Estimates, from a fitted model

# ML-estimated band gap [electron volts]; ML-estimated electronic permittivity; ML-estimated bulk modulus [GPa]
YFeGe1.9Si0.1O7: 2.61, 3.72, 140
Li5AlS4: 4.50, 3.94, 43
MnSnAgSe4: 0.90, 11.5, 49
Na0.43Li0.57AsSe2: 1.49, 8.1, 24
Cd3S3O10 (No. 4): 5.08, 3.02, 51
LiSe: 1.48, 5.6, 27
GaP0.95Sb0.05: 2.10, 9.4, 80
PdSiS3: 2.04, 6.6, 26
SrCdSnO4: 3.58, 3.90, 140
CsNPbO4: 3.79, 3.15, 21
RbBi2Sb3O11: 3.05, 4.35, 110
AgB5O8: 4.26, 2.62, 74
Rb2KYI6: 3.70, 3.22, 11
GdS2Tl (R-3m): 2.19, 7.1, 47
RbBa2Zn2P3O12: 5.55, 2.74, 52
Na0.8Ag0.2Cl: 5.03, 2.55, 27